# Machine-learning estimates

Crystal; Method; Remark; Result
a-SiO2/(Be,P)Ox/a-HfO2 (Be:P = 75:25 in the interlayer); ML-r²SCAN; "a learned potential made the glass; this method failed a lab check; the HfO2 is largely crystalline"; Vt shift 0.016 V
SiGe (Ge content 25%)/SiGe (Ge content 96.875%) heterostructure, coherently strained to (001)-oriented Si0.25Ge0.75; ML-HSE06 + spin-orbit coupling; this method failed a lab check; Ec(Si0.03125Ge0.96875) - Ec(Si0.75Ge0.25) 0.54 eV